Estimates for ideal, clean interfaces

P-3m1 Rb2PtC2(10-10) on Pnma NaMgF3(010) by estimated r²SCAN+rVV10 → ideal work of separation (W_sep) 0.33 J/m²
HgPo(110) (Fm-3m) with a ZrAl3(101) (I4/mmm) overlayer by estimated r²SCAN+rVV10 → ideal work of separation (W_sep) 1.85 J/m²
Pa(110) (I4/mmm) with a WN(0001) (P-6m2) overlayer by estimated r²SCAN+rVV10 → ideal work of separation (W_sep) 5.85 J/m²
MgAu(110) (Pm-3m) with a ZrH2(101) (I4/mmm) overlayer by estimated r²SCAN+rVV10 → ideal work of separation (W_sep) 1.75 J/m²
R-3m Pt3Te4(0001) on Cmcm La3TaO7(110) by estimated r²SCAN+rVV10 (remark: this method failed a lab check: work of separation) → ideal work of separation (W_sep) 0.49 J/m²
Pa-3 RuTe2(110) on I-42d AgInS2(101) by estimated r²SCAN+rVV10 → ideal work of separation (W_sep) 0.85 J/m²
R-3m LiPb(01-12) on Fm-3m K2SnCl6(110) by estimated r²SCAN+rVV10 (remark: this method failed a lab check: work of separation) → ideal work of separation (W_sep) 0.94 J/m²
TiTc(111) (Pm-3m) with a TaB2(10-11) (P6/mmm) overlayer by estimated r²SCAN+rVV10 → ideal work of separation (W_sep) 4.22 J/m²
MgTe(10-10) (P63mc) with a LaOS(110) (Cmce) overlayer by estimated r²SCAN+rVV10 → ideal work of separation (W_sep) 0.74 J/m²
LaSe(100) (Fm-3m) with a ZrH2(101) (I4/mmm) overlayer by estimated r²SCAN+rVV10 → ideal work of separation (W_sep) 1.1 J/m²
AlGaAs2(112) (P-4m2) [zincblende (110)] with a CdSnP2(110) (I-42d) overlayer by estimated r²SCAN+rVV10 → ideal work of separation (W_sep) 1.75 J/m²
KLaO2(0001) (R-3m) with a Co(0001) (P63/mmc) overlayer by estimated r²SCAN+rVV10 (remark: this method failed a lab check: work of separation) → ideal work of separation (W_sep) 0.6 J/m²
Cmc21 Sr2Nb2O7(010) on F-43m InSb(110) by estimated r²SCAN+rVV10 → ideal work of separation (W_sep) 0.26 J/m²
Rh2P(111) (Fm-3m) with an YRh2(111) (Fd-3m) overlayer by estimated r²SCAN+rVV10 → ideal work of separation (W_sep) 3.11 J/m²
YB6(110) (Pm-3m) with a V3B2(201) (P4/mbm) overlayer by estimated r²SCAN+rVV10 → ideal work of separation (W_sep) 4 J/m²
NbTe4(100) (P4/mcc) with a TaO2(110) (P42/mnm) overlayer by estimated r²SCAN+rVV10 → ideal work of separation (W_sep) 0.65 J/m²
Ba3SnO(110) (Pm-3m) with a TiN(100) (Fm-3m) overlayer by estimated r²SCAN+rVV10 → ideal work of separation (W_sep) 0.63 J/m²
Ni3P(110) (I-4) with a TaAs2(20-1) (C2/m) overlayer by estimated r²SCAN+rVV10 → ideal work of separation (W_sep) 2.07 J/m²
P63mc CuI(10-10) on Fm-3m Li2O(111) by estimated r²SCAN+rVV10 → ideal work of separation (W_sep) 0.21 J/m²
Si(100) (Fd-3m) with an AlAs(110) (F-43m) overlayer by estimated r²SCAN+rVV10 → ideal work of separation (W_sep) 1.86 J/m²
Ta2GaC(0001) (P63/mmc) with an In(101) (I4/mmm) overlayer by estimated r²SCAN+rVV10 → ideal work of separation (W_sep) 3.21 J/m²
Pm-3m VTc(111) on P63/mmc Os(0001) by estimated r²SCAN+rVV10 → ideal work of separation (W_sep) 5.4 J/m²
PbTi3O7(001) (P21/m) with a TaSi2(10-10) (P6422) overlayer by estimated r²SCAN+rVV10 (remark: this method failed a lab check: work of separation) → ideal work of separation (W_sep) 2.08 J/m²
TiN(001) coating on monazite-structured LaPO4(001) by estimated r²SCAN+rVV10 (remark: this method failed a lab check: a work of adhesion's change between two substrates) → separation work 0.88 J/m²